orthorhombic OsNiRh₂ (space group Pmmn); ML-DFT-r2SCAN; elastic constant (C13): 197 GPa
Ca3Al2Sn2 (space group Immm); ML-DFT-r2SCAN; elastic constant (C13): 22 GPa
Ge2LaBiO6 (space group R-3); ML-DFT-r2SCAN; elastic constant (C13): 66 GPa
tetragonal YSn₃GeAs (space group P4/nmm); ML-DFT-r2SCAN; elastic constant (C13): 33 GPa